Estimated by a model fitted to DFT

[estimated r²SCAN+rVV10] R-3m PtCoO2(0001) on P4/mbm Nb3Si2(110): work of separation = 6.71 J m-2
[estimated r²SCAN+rVV10] Im-3m Na(110) on P4/mmm MnPt(110): work of separation = 1.6 J m-2
[estimated r²SCAN+rVV10] LaSe(100) [Fm-3m] covered by IrO2(110) [P4_2/mnm]: work of separation = 3.7 J m-2
[estimated r²SCAN+rVV10] CoPt(100) [P4/mmm] covered by C(0001) [P6_3/mmc]: work of separation = 1.07 J m-2
[estimated r²SCAN+rVV10] P4/nmm ZrSiS(001) on I4/mcm Co2B(211): work of separation = 1.64 J m-2
[estimated r²SCAN+rVV10] TaC(100) [Fm-3m] covered by Pd3Sn(100) [Pm-3m]: work of separation = 2.91 J m-2
[estimated r²SCAN+rVV10] 4H SiC(11-20) covered by Cu2ZnGeS4(001) [I-42m]: work of separation = 1.4 J m-2
[estimated r²SCAN+rVV10] Sr3V2O8(0001) [R-3m] covered by FeP2(010) [Pnnm]: work of separation = 0.41 J m-2
[estimated r²SCAN+rVV10] InP(110) [F-43m] covered by BaTiO3(110) [P4mm]: work of separation = 1.17 J m-2
[estimated r²SCAN+rVV10] SiC(110) [F-43m] covered by HfSi(110) [Pnma] (remark: this method failed a lab check: work of separation): work of separation = 3.03 J m-2
[estimated r²SCAN+rVV10] ZnSe(110) [F-43m] covered by RbO(013) [Immm]: work of separation = 0.21 J m-2
[estimated r²SCAN+rVV10] Al3Sc(111) on ThO2(110) (fluorite structure) (remark: this method failed a lab check: a work of adhesion's change between two substrates): work of separation = 0.97 J m-2
[estimated r²SCAN+rVV10] Sm2O2S(01-11) [P-3m1] covered by SrMg2As2(0001) [P-3m1]: work of separation = 0.82 J m-2
[estimated r²SCAN+rVV10] TaRuSb(110) [F-43m] covered by BiSe2(100) [C2/m]: work of separation = 2.59 J m-2
[estimated r²SCAN+rVV10] KCuO2(110) [Cmcm] covered by TaB(010) [Cmcm] (remark: this method failed a lab check: work of separation): work of separation = 4.66 J m-2
[estimated r²SCAN+rVV10] Sr4As2O(001) [I4/mmm] covered by HoRh(100) [Pm-3m] (remark: this method failed a lab check: work of separation): work of separation = 1.82 J m-2
[estimated r²SCAN+rVV10] Fd-3m HfW2(110) on P63mc AlN(11-20) (remark: this method failed a lab check: work of separation): work of separation = 2.78 J m-2
[estimated r²SCAN+rVV10] P63/mmc Ti2GaN(10-10) on P63/mmc Ti3Al(10-10): work of separation = 2.93 J m-2
[estimated r²SCAN+rVV10] MgAl2Se4(0001) [R-3m] covered by NaYS2(0001) [R-3m]: work of separation = 0.26 J m-2
[estimated r²SCAN+rVV10] Rb3AuO(110) [Pm-3m] covered by Ru(0001) [P6_3/mmc] (remark: this method failed a lab check: work of separation): work of separation = 0.61 J m-2
[estimated r²SCAN+rVV10] Cs2PbCl6(111) [Fm-3m] covered by Ni(111) [Fm-3m] (remark: this method failed a lab check: work of separation): work of separation = 1.59 J m-2
[estimated r²SCAN+rVV10] Mg(0001) on a CoSi(110) substrate (remark: this method has passed no lab check, and failed one on pairs that react): work of separation = 2.03 J m-2
[estimated r²SCAN+rVV10] P63/mmc Zn(10-10) on P63/mmc Pt2B(0001): work of separation = 3.23 J m-2
[estimated r²SCAN+rVV10] B6P(01-12) [R-3m] covered by CuInS2(101) [I-42d]: work of separation = 2.17 J m-2